Learned estimates of DFT results for possibly hypothetical materials (not calculations).

ML-DFT-r2SCAN run on Gd9MnCd2O3 in P-31m finished: plasma frequency = 1.72 eV
ML-HSEsol run on rhombohedral BeMg3Te8 in R-3, #148 finished: static dielectric constant = 14.4
ML-HSE06+D3 run on rhombohedral Bi2Zn6TeSe5O3 in R3m, #160 finished: predicted band gap = 1.05 eV
ML-DFT-r2SCAN run on SnCu2F8 in C2, at 300 K finished: isotopically pure lattice thermal conductivity = 2.18 W/(m K)
ML-DFT-r2SCAN run on a-Al2O3–AgCd interface, interfacial oxygen 4.5 nm⁻² (remark: a learned potential made the glass) finished: unrelaxed work of separation = 2.77 J/m²
ML-DFT-r2SCAN run on amorphous K71Mg21Ge8 oxide (remark: a learned potential made the glass) finished: static dielectric constant = 9.6
ML-r2SCAN+rVV10 run on monolayer phosphorene on Ru(11-20) finished: unrelaxed work of separation = 6.09 J/m²
ML-DFT-r2SCAN run on rhombohedral Sn3PS4F3 in R3, #146 finished: mean electron effective mass = 1.62 electron masses
ML-r2SCAN+rVV10 run on amorphous Zr79Cu21 oxide (remark: a learned potential made the glass) finished: formation energy = -3.32 eV/atom
ML-r2SCAN+rVV10 run on KZnF3(100) [Pm-3m] covered by TiO2(101) [P4_2/mnm], lattice match 3 (remark: this method failed a lab check) finished: work of separation = 1.28 J/m²
an ML model of a learned potential run on a-Si0.73Sc0.16Mg0.11O0.943N0.578 finished: density = 2.85 g/cm³
ML-r2SCANh run on Cs2Hf7O15 in C2/m finished: static dielectric constant = 13.0
ML-r2SCAN+rVV10 with HSE06 band edges run on MnPt(001) [P4/mmm]/ZnWO4(010) [P2/c] interface (remark: this method failed a lab check) finished: electron barrier = 0.29 eV
ML-r2SCAN+U and HSE06 run on rhombohedral AlIn2ScO6 in R3, #146 finished: static dielectric constant = 13.2
ML-r2SCAN+rVV10 run on Au(100)/BiOCl monolayer junction finished: unrelaxed work of separation = 0.40 J/m²
ML-DFT-HSE06 run on Cr5IrSi3O15 in P-1 finished: predicted band gap = 2.49 eV
ML-HSE06 with spin–orbit coupling run on ZnSTe (Te fraction 0.8125)/InAlAs (In fraction 0.1875) (substrate: GaAs0.3125P0.6875(001)) (remark: this method failed a lab check) finished: electron barrier from the first layer into the second = -0.35 eV
ML-r2SCAN+U run on triclinic Ni2Co3La2Ba3F30 in P1, #1 finished: mean electron effective mass = 27.6 electron masses
ML-HSE06 with spin–orbit coupling run on In0.75Ga0.25As0.5Sb0.5/In0.25Ga0.75Sb on InAs(001) (remark: this method failed a lab check) finished: electron barrier from the first layer into the second = 0.50 eV
ML-DFT-r2SCAN run on orthorhombic Ru6Fe8Ga4InHf in Pmmn, #59 finished: predicted band gap = 0.00 eV
ML-r2SCAN+U run on tetragonal Mn3TiSr6Ge2O18 in I4/m, #87 finished: formation energy = -2.71 eV per atom
ML-HSE06 with spin–orbit coupling run on GaAs0.125P0.625Sb0.25/AlGaAs (Al fraction 0.9375) (substrate: Zn0.625Cd0.375Se(001)) (remark: this method failed a lab check) finished: hole barrier from the first layer into the second = 0.63 eV
ML-DFT-r2SCAN run on trigonal Y2TeO6 in P321, #150, (10-11) facet finished: ionization potential = 6.09 eV
ML-DFT-r2SCAN run on KNaLa2V2O8 in P4mm, (111) surface finished: surface energy = 0.83 J/m²
ML-r2SCAN+rVV10 with HSE06 band edges run on rhombohedral ZnMgTeSe in R3m, #160, Li_Mg defect, defect formation energy minimized over growth conditions (remark: further charges may be stable) finished: formation energy with Fermi level in mid gap = -0.21 eV
ML-DFT-r2SCAN run on tetragonal W4Sn3CaO16 in P-4, #81 finished: electronic permittivity by r2SCAN = 4.50
ML-r2SCAN+rVV10 with HSE06 band edges run on Ga(010)/SnS2 monolayer junction (remark: this method failed a lab check) finished: electron barrier = 0.77 eV
ML-DFT-HSE06 run on Ce2Y2UO10 in I212121 finished: predicted band gap = 3.24 eV
an ML model of the study of adsorption in HSE06+D4 (starting from r2SCAN+rVV10's structures) run on monoclinic MnCaSe2 in P2_1/c, #14, (100) facet finished: adsorption energy of S by HSE06+D4 = 0.18 eV
ML-DFT-r2SCAN run on RhO2/InAlAs2(001) contact finished: interface energy = -4.57 J/m²
ML-DFT-r2SCAN run on crystalline WLuC2 on amorphous ZrO2 with 4.5 O/nm² between them (remark: a learned potential made the glass) finished: unrelaxed work of separation = 3.90 J/m²
ML-r2SCAN with HSE06 band edges run on AuGa/AlGaN2(0001) contact (remark: this method failed a lab check) finished: electron barrier = 1.74 eV